Estimated by a model fitted to DFT

| Compound | Space group | System | Method | Remark | Result |
|---|---|---|---|---|---|
| beta-SiC | - | phosphorus substituting for carbon beside a Be_C substitution | ML-HSE06 | - | stabilization energy of the pair in Be_C(-2) + P_C(+1) → Be_C–P_C(-1) 0.94 eV |
| monoclinic ZrO2 | P21/c | Zr vacancy next to a Fe atom at an interstitial site | ML-predicted HSE06 | - | pair binding energy at total charge 0 4.19 eV |
| α-Al2O3 | - | B on Al's site next to Mg on Al's site | estimated HSE06 | - | energy released by the reaction B_Al(+2) + Mg_Al(0) → B_Al–Mg_Al(+2) 0.72 eV |
| monoclinic HfO2 | P21/c | B occupying one Hf site immediately neighbouring one La atom in place of a host Hf atom | ML-predicted HSE06 | - | binding energy (positive if they attract) (B_Hf(0) + La_Hf(0) → B_Hf–La_Hf(0)) 1.98 eV |
| c-Si | - | one Be atom in place of a host Si atom and In occupying one Si site side by side | surrogate HSE06 | shallow levels aren't counted | -1/-2 level, VBM-referenced 0.58 eV |
| wurtzite GaN | P63mc | one O atom in an interstitial position and B occupying one Ga site on neighbouring sites | estimated HSE06 | - | binding energy (positive if they attract) (between neutral defects) 0.92 eV |